# Neural-network predictions for possibly hypothetical materials (not simulated directly)

[ML-r2SCAN] KBaNbMoO6 [P-43m, No. 215]: shear modulus = 113 GPa